Estimated by a model fitted to DFT

{"formula": "cubic TiRu(111)/paraelectric BaAl2O4(0001) interface", "xc": "ML-estimated r²SCAN+rVV10", "remark": "this method failed a lab check: work of separation", "work of separation (WoS) [J/m2]": 2.23}
{"formula": "cubic CoGa(110)/CaFe2O4-type SrY2O4(001) interface", "xc": "ML-estimated r²SCAN+rVV10", "remark": "this method failed a lab check: work of separation", "work of separation (WoS) [J/m2]": 1.07}
{"formula": "cubic Pd3Sn(111)/trigonal GeO2(10-10) interface", "xc": "ML-estimated r²SCAN+rVV10", "remark": "this method failed a lab check: work of separation", "work of separation (WoS) [J/m2]": 1.99}
{"formula": "orthorhombic RuB2(110)/tetragonal K2MgH4(001) interface", "xc": "ML-estimated r²SCAN+rVV10", "remark": "this method failed a lab check: work of separation", "work of separation (WoS) [J/m2]": 0.76}